Surrogate-model predictions

Formula & Functional & Remark & Work of separation [J/m²] \\
\hline
CaCd2As2 (0001) on AlP (111)A & surrogate r2SCAN+rVV10 & - & 0.9 \\
Fm-3m ZrB12(110) on P4132 Ta3Al2C(110) & surrogate r2SCAN+rVV10 & - & 4.41 \\
La (001)/HfN (001) (rock salt type) interface & surrogate r2SCAN+rVV10 & this method has passed no lab check, and failed one on pairs that react & 1.99 \\
AgLaOS (001) on hexagonal MoS2 (0001) & surrogate r2SCAN+rVV10 & - & 0.76 \\